Calculated results with some random noise added

With approximate HSE06, we obtain for the Zn–vacancy complex (Zn_Al–Va_O) in alpha-Al2O3 [R-3c] a transition level above valence band (+2/+1) of 0.13 eV.

With approximate HSE06, we obtain for the Ge–O complex (Ge_Y–O_i) in C-type Y2O3 (remark: Ge_Y–O_i(-1) is lower with its parts further apart) a transition level above valence band (-1/-3) of 3.85 eV.

With approximate HSE06, we obtain for B on C's site next to Cl on C's site in 4H-SiC [P63mc] a transition level above valence band (-1/-2) of 3.44 eV.

With approximate HSE06, we obtain for the B–P complex (B_Si–P_Si) in beta-Si3N4 a transition level above valence band (0/-2) of 4.69 eV.

Calculations on the Mg–vacancy complex (Mg_Ti–Va_O) in tetragonal SrTiO3 with approximate HSE06 (remark: sensitive to the host's soft mode; the perfect host can distort, which the reference lacks; the host may rearrange around Mg_Ti–v_O(+2)) yield a transition level above valence band (+2/0) of 0.85 eV.

Calculations on the Li–Li complex (Li_Zn–Li_Zn) in InGaZnO4 [P2/m] (an ordered alloy) with approximate HSE06 yield a transition level above valence band (-1/-2) of 1.61 eV.

Calculations on the Ag–H complex (Ag_Si–H_i) in Si-I with approximate HSE06 (remark: at or just beyond a band edge in HSE06) yield a transition level above valence band (-1/-2) of 1.18 eV.

Calculations on the vacancy–H complex (Va_Ga–H_i) in zinc-blende GaAs with approximate HSE06 (remark: v_Ga–H_i can rearrange into a lower defect) yield a transition level above valence band (-1/-2) of 0.56 eV.

With approximate HSE06, we obtain for the Al–vacancy complex (Al_Hf–Va_O) in HfZrO4 [Pc] (an ordered alloy) a transition level above valence band (0/-1) of 4.31 eV.

With approximate HSE06, we obtain for the Sn–F complex (Sn_Hf–F_i) in baddeleyite-type HfO2 (remark: Sn_Hf–F_i can rearrange into a lower defect) a transition level above valence band (0/-1) of 1.66 eV.

With approximate HSE06, we obtain for Al on In's site next to Zn on In's site in bixbyite In2O3 [Ia-3] (remark: the host may rearrange around Al_In–Zn_In(+1)) a transition level above valence band (+1/0) of 0.82 eV.

Calculations on the Be–Li complex (Be_Ga–Li_Ga) in β-Ga2O3 [C2/m] with approximate HSE06 yield a transition level above valence band (0/-1) of 1.52 eV.

Calculations on the C–Mg complex (C_O–Mg_Si) in low quartz (SiO2) with approximate HSE06 (remark: C_O–Mg_Si(+1) may not be converged) yield a transition level above valence band (+1/0) of 4.08 eV.

With approximate HSE06, we obtain for the P–P complex (P_Ge–P_Ge) in alpha-quartz GeO2 [P3_121] (remark: the host may rearrange around P_Ge–P_Ge(0)) a transition level above valence band (+2/0) of 4.42 eV.

With approximate HSE06, we obtain for the As–P complex (As_C–P_C) in cubic diamond (C) (remark: As_C–P_C(0) has rearranged away from the named sites; the host may rearrange around As_C–P_C(0)) a transition level above valence band (+2/0) of 2.27 eV.